| Formula | Symmetry | System | Functional | Remark | Result |
|---|---|---|---|---|---|
| Pd8AgGa2 | I-42d | - | ML-r²SCAN | - | plasma frequency 4.1 eV |
| non-crystalline Ge44Ga8Al7S41 | - | - | ML-HSE06 | a learned potential made the glass | predicted gap without tail states 2.0 eV |
| InAs(001)/ScNiSi interface | - | - | ML-r²SCAN | - | interface energy 0.3 J/m² |
| AgP3 (100) surface | Imm2, orthorhombic | - | ML-r²SCAN | - | adsorption energy of H by r2SCAN -0.2 eV |
| K impurity in Pt at T = 600 K | - | - | ML-r²SCAN | - | free energy of segregation to grain boundaries -1.3 eV |
| ZrTaCN (01-18) surface | R-3m, rhombohedral | - | ML-r²SCAN | - | work function 2.9 eV |
| SrO(100)/LaCuOS(102) junction | - | - | ML-r2SCAN+rVV10 | this method failed a lab check | work of separation 0.9 J/m² |
| Sr5Nb2Ge5Br8F4 | Amm2, orthorhombic | - | ML-r²SCAN | - | hole mass 0.5 m_e |
| Ag2NiF5 (010) surface | Cmcm, orthorhombic | - | ML-r²SCAN | - | surface energy 0.3 J/m2 |
| Y2Cd3Si (210) surface | Pmc21, orthorhombic | - | ML-r²SCAN | - | work function 3.8 eV |
| PtRhO2 | R-3m, rhombohedral | - | ML-r²SCAN | - | bulk modulus 230 GPa |
| CaCdTaN3 | Cc | - | ML-HSE06 | without LO-TO splitting | top optical phonon 902 cm-1 |
| Na2PtH6 | Fm-3m, cubic | Dy at the Na position (Dy_Na) | ML-r2SCAN with HSE06 band edges | further charges may be stable; 4f levels left out | transition level above valence band (+1/0) 4.3 eV |
| Tl(0001) on V2C(110) (ζ-Fe2N structure) | - | - | ML-r2SCAN+rVV10 | this method failed a lab check | work of separation 2.1 J/m² |
| Y2RhPd | Fm-3m | (100) surface | ML-r²SCAN | - | surface energy 1.5 J/m2 |
| La2MgPbO6 | P21/c | - | ML-HSE06 | - | static permittivity 23 |
| KMgF3(100) on BaTe(100) | - | - | ML-r2SCAN+rVV10 with HSE06 band edges | - | valence offset (film less substrate) -5.4 eV |
| CoAl(110) deposited on baddeleyite-type ZrO2(001) | - | - | ML-r2SCAN+rVV10 with HSE06 band edges | - | electron barrier 1.3 eV |
| hexagonal GaN(10-10)/SiC2N4(111) junction | - | - | ML-r2SCAN+rVV10 | this method failed a lab check | work of separation 1.2 J/m² |
| amorphous Ba63Si23B14 oxynitride with 39% N | - | - | ML-r2SCAN with HSE06's shift | a learned potential made the glass; this method failed a lab check | predicted Tauc gap 3.2 eV |
| TiPtGe | F-43m | P on Ge's site | ML-HSE06 | further charges may be stable | transition level above valence band (+1/0) 1.6 eV |
| crystalline Ir/amorphous HfSiO4 interface | - | - | ML-r²SCAN | a learned potential made the glass; this method failed a lab check | effective work function 5.4 eV |
| Ag2Sc2TiS6 | P-31m, trigonal | - | ML-r²SCAN | - | mean electron mass 1.1 m_e |
| Zr2PoO6 | P-1, triclinic | - | ML-HSE06 | - | electronic permittivity 5.0 |